Values estimated by a neural network for known or invented materials (not simulated directly).

ZnGaAsS (space group No. 9) was studied in ML-r2SCAN+rVV10, without spin-orbit coupling, averaged at 300 K, over all directions, where its average effective mass of holes equals 0.4 m_0. Within ML-r2SCAN+rVV10, Rb2AgCaCl5 (space group Cmc21) is found to have a hole mass of 5 m_0. AgMg2GaS4 (space group Pmn21) was studied in ML-HSE06 with spin-orbit coupling where it matters, averaged at 300 K, over all directions, where its average effective mass of holes with the HSE06 hybrid functional equals 2.0 m_0. TlHoW<sub>2</sub>O<sub>8</sub> (space group No. 15) was studied in ML-r2SCAN, where its hole mass equals 2.4 m_0. HgMnBr<sub>4</sub> (space group No. 166) was studied in ML-r2SCAN+U+rVV10, where its hole mass equals 2.2 m_0. rhombohedral Na3Gd4IrI3O17 (space group R-3m) was studied in ML-r2SCAN, where its hole mass equals 6 m_0. Within ML-r2SCAN+rVV10, ZnRuF<sub>7</sub> (space group No. 20) is found to have a hole mass of 17 m_0. C<sub>5</sub>H<sub>9</sub>N<sub>5</sub>S (space group No. 14) was studied in ML-r2SCAN+rVV10, where its hole mass equals 8 m_0. C<sub>5</sub>H<sub>5</sub>Br<sub>2</sub>N (space group No. 29) was studied in ML-r2SCAN+rVV10, where its hole mass equals 4 m_0. NaSrScBr<sub>6</sub> (space group No. 163) was studied in ML-r2SCAN+rVV10, where its hole mass equals 2.9 m_0. Ba6Sr2Cd3HgAs8 (space group C2) was studied in ML-r2SCAN+rVV10, where its hole mass equals 0.6 m_0. Within ML-r2SCAN+U, Cs<sub>3</sub>V<sub>2</sub>F<sub>7</sub> (space group No. 186) is found to have a hole mass of 42 m_0. Ra4Cd5As7P3 (space group Amm2) was studied in ML-r2SCAN+rVV10, where its hole mass equals 0.6 m_0. Within ML-r2SCAN+rVV10, CdZnSe2 (space group Pna21) is found to have a hole mass of 0.9 m_0. C<sub>6</sub>H<sub>6</sub>MnO<sub>6</sub>S (space group No. 156) was studied in ML-r2SCAN+rVV10, averaged at 300 K, where its average effective mass of holes equals 17 m_0. Within ML-r2SCAN+rVV10, C<sub>17</sub>H<sub>16</sub>O<sub>2</sub>S (space group No. 2) is found to have a hole mass of 9 m_0. Within ML-r2SCAN+U, CsNaMnWF<sub>8</sub> (space group No. 163) is found to have a hole mass of 28 m_0. BiInSe (space group No. 62) was studied in ML-r2SCAN+rVV10, where its hole mass equals 0.5 m_0. Within ML-r2SCAN, NaAcSiO4 (space group P21/m) is found to have a hole mass of 3.1 m_0. Within ML-r2SCAN+U, Ti3V5O16 (space group Cm) is found to have a hole mass of 7 m_0. Tl<sub>5</sub>Cr<sub>5</sub>Br<sub>2</sub>Cl<sub>3</sub>O<sub>20</sub> (space group No. 12) was studied in ML-r2SCAN, where its hole mass equals 5 m_0. Ba<sub>4</sub>NaTaCu<sub>2</sub>O<sub>9</sub> (space group No. 4) was studied in ML-r2SCAN, where its hole mass equals 2.6 m_0. Li<sub>2</sub>SmBe<sub>2</sub>Cd<sub>6</sub>InTe<sub>13</sub> (space group No. 2) was studied in ML-r2SCAN+rVV10, where its hole mass equals 0.9 m_0. Within ML-HSE06 with spin-orbit coupling where it matters, averaged at 300 K, over all directions, K<sub>2</sub>MgSiSe<sub>4</sub> (space group No. 225) is found to have an average effective mass of holes with the HSE06 hybrid functional of 0.9 m_0. CsBiO<sub>3</sub> (space group No. 148) was studied in ML-r2SCAN, where its hole mass equals 10 m_0. Within ML-r2SCAN, Ca2Zn(BO3)2 (space group C2/m) is found to have a hole mass of 1.6 m_0. Within ML-r2SCAN+rVV10, cesium antimony iodide (space group No. 164) is found to have a hole mass of 0.8 m_0. Within ML-r2SCAN+rVV10, NaCeCuTe3 (space group Cmcm) is found to have a hole mass of 1.5 m_0. InAlTe<sub>3</sub> (space group No. 14) was studied in ML-r2SCAN+rVV10, where its hole mass equals 0.9 m_0. Within ML-r2SCAN, double perovskite barium holmium niobate is found to have a hole mass of 2.2 m_0. Within ML-r2SCAN, Sr3ThZr2W3N12 (space group P21) is found to have a hole mass of 3.0 m_0. Bi<sub>2</sub>ZnMoO<sub>6</sub> (space group No. 146) was studied in ML-r2SCAN, where its hole mass equals 3 m_0.